monolayer MoSe2 on MoSi2(110)
functional: ML-r²SCAN+rVV10 with HSE06 band edges
remark: this method failed a lab check
Schottky barrier height for electrons: 0.55 eV

monolayer PdSe2 supported on Ir(110)
functional: ML-r²SCAN+rVV10 with HSE06 band edges
remark: this method failed a lab check
Schottky barrier height for electrons: 1.04 eV

monolayer GeSe on TiTe2
functional: ML-r²SCAN+rVV10 with HSE06 band edges
remark: this method failed a lab check
Schottky barrier height for electrons: 1.62 eV

monolayer Bi2Se3 on Pd(110)
functional: ML-r²SCAN+rVV10 with HSE06 band edges
remark: this method failed a lab check
Schottky barrier height for electrons: -0.43 eV

monolayer HfSe2 on Pt(111)
functional: ML-r²SCAN+rVV10 with HSE06 band edges
remark: this method failed a lab check
Schottky barrier height for electrons: 0.49 eV

monolayer WSSe (Se side down) supported on IrO2(110)
functional: ML-r²SCAN+rVV10 with HSE06 band edges
remark: this method failed a lab check
Schottky barrier height for electrons: 1.92 eV

monolayer SnS2 supported on Pb(111)
functional: ML-r²SCAN+rVV10 with HSE06 band edges
remark: this method failed a lab check
Schottky barrier height for electrons: 0.16 eV

monolayer antimonene supported on Re(10-10)
functional: ML-r²SCAN+rVV10 with HSE06 band edges
remark: this method failed a lab check
Schottky barrier height for electrons: 0.99 eV

monolayer PdS2 supported on MoSi2(110)
functional: ML-r²SCAN+rVV10 with HSE06 band edges
remark: this method failed a lab check
Schottky barrier height for electrons: 0.67 eV

monolayer SnO supported on Ti2CCl2
functional: ML-r²SCAN+rVV10 with HSE06 band edges
remark: this method failed a lab check
Schottky barrier height for electrons: 2.63 eV

monolayer HfSe2 supported on Ni(111)
functional: ML-r²SCAN+rVV10 with HSE06 band edges
remark: this method failed a lab check
Schottky barrier height for electrons: 0.23 eV

monolayer WSi2N4 supported on VTe2
functional: ML-r²SCAN+rVV10 with HSE06 band edges
remark: this method failed a lab check
Schottky barrier height for electrons: 1.78 eV